Machine-learning estimates, not calculations

Formula & Theory & Remark & Work of separation per unit area [J/m2] \\
\hline
LaMg$_{2}$ (100) (Fd$\bar{3}$m) on top of NbAu$_{2}$ (11$\bar{2}$0) (P6/mmm) & ML-estimated r²SCAN+rVV10 & - & 2.9 \\
YPt$_{2}$ (110) (Fd$\bar{3}$m) on top of MoS$_{2}$ (0001) (P6$_{3}$/mmc) & ML-estimated r²SCAN+rVV10 & this method failed a lab check: work of separation & 1.4 \\
P-3m1 Pr2O2Se(0001) on P63mc InN(0001)A & ML-estimated r²SCAN+rVV10 & - & 1.9 \\
CoPt (101) (P4/mmm) on top of CuInSe$_{2}$ (101) (I$\bar{4}$2d) & ML-estimated r²SCAN+rVV10 & this method failed a lab check: work of separation & 1.7 \\